Values estimated by a neural network for possibly hypothetical materials (not calculations)

an ML model of the study of adsorption in HSE06+D4 (starting from r2SCAN's structures) run on Hf2Al2PbC3 (R-3m), (01-12) surface finished: H* adsorption energy ΔE_ads (hybrid DFT, HSE06+D4) = -0.79 eV
an ML model of the study of adsorption in HSE06 (starting from r2SCAN's structures) run on ZrV₂Pd₈(20-1) (C2/m) finished: HSE06-calculated hydrogen adsorption energy ΔE_H = -0.66 eV
ML-RPBE run on Ta₄PtC₄(310) (I4/m) finished: ΔE_O (RPBE) = -0.88 eV
ML-RPBE run on Sc4RhSb (P21/m), (100) surface finished: ΔE_N (RPBE) = -2.31 eV
ML-DFT (r2SCAN) run on PdMnIr2 (P4/mmm), (111) surface finished: E_ads of CO (r2SCAN) = -2.30 eV
ML-DFT (r2SCAN) run on CoIr(100) (Pmma) finished: energy of oxygen adsorption with the regularized-restored SCAN (r²SCAN) functional = 0.05 eV
an ML model of the study of adsorption in HSE06+D4 (starting from r2SCAN's structures) run on Mo₃O₅(110) (P2₁/c) finished: CO adsorption energy (HSE06+D4) = -1.26 eV
ML-RPBE run on Pb₂PtSe₆(0001) (P-3m1) finished: ΔE_C (RPBE) = 4.64 eV